Crystal  Symmetry  Method  Shear modulus [GPa]
orthorhombic La3NiPt3  Imm2  ML-r2SCAN  19.4
cubic Y12Pd6Ga  Im-3  ML-r2SCAN  24.6
orthorhombic Zr15Tl4Ag2O33  Aea2  ML-r2SCAN+U+rVV10  43.2
N3Sn  P63/m  ML-r2SCAN  17.3
trigonal Si2As2Te5  P-3m1  ML-r2SCAN+rVV10  28.4
BaCu2O4  Fmmm  ML-r2SCAN+rVV10  26.0
orthorhombic Y3Pt2Ga7  Cmmm  ML-PBEsol  45.8
rhombohedral Mo3Pd  R3m  ML-r2SCAN  89